fcc Cu, dilute Ga solute by ML-r²SCAN -> heat of solution from its element -0.4 eV